Rb2CaTiS4 (Fddd) was studied in ML-HSE06, where its estimated bandgap equals 3.27 eV. Within ML-r2SCAN+rVV10, MgSiN2(010) deposited on InP(110) (remark: this method failed a lab check) is found to have a separation work of 0.96 J/m². Within ML-r²SCAN, ScMn2C2 (Fddd) is found to have a bare plasma frequency ω_pl of 2.43 eV. ordered Ba0.5Sr0.5MgZnSb2 (P-3m1) was studied in ML-r2SCAN+rVV10, where its G equals 25.6 GPa. Zn3Ga5Cu2Ni10 (P-6m2) was studied in ML-r²SCAN, where its formation enthalpy equals -0.24 eV per atom. Within ML-r2SCAN+rVV10, LiMgSb (110) (F-43m) is found to have a surface formation energy of 0.66 J/m². a β-YGaO3/β-Ga1.75In0.25O3 heterostructure, (001) orientation, at the in-plane lattice constant of β-Al1.5In0.5O3 was studied in an ML model of a dielectric-dependent hybrid with spin–orbit coupling (remark: this method failed a lab check), where its CBM of the second layer relative to the first layer equals -1.31 eV. Within ML-r²SCAN, BaSrFe3Se2O3 (Pbam) is found to have a G of 36.7 GPa. Li2Si12CN7 (P1) was studied in ML-r2SCANh (remark: without LO-TO splitting), where its top zone-centre optical mode equals 930 cm-1. Within ML-r²SCAN, a-Zn0.47Ga0.21W0.17Te0.15O1.595 (remark: a learned potential made the glass) is found to have a static dielectric constant ε_0 of 13.0. Within ML-r²SCAN, K2RbCd3Br9 (P-6) is found to have an effective mass of holes of 3.01 m₀. Si2PbO6 (I-4) was studied in ML-r²SCAN (remark: without LO-TO splitting), where its top zone-centre optical mode equals 1083 cm-1.